Machine-learning estimates, not calculations

* Fm3̄m GeTe(110) on a Pm3̄m BaSnO₃(100) substrate: ML-predicted r2SCAN+rVV10 work of separation (WoS) 0.9 J/m2
* Fm-3m SrPo(100) on Fm-3m PbTe(100): ML-predicted r2SCAN+rVV10 work of separation (WoS) 0.8 J/m2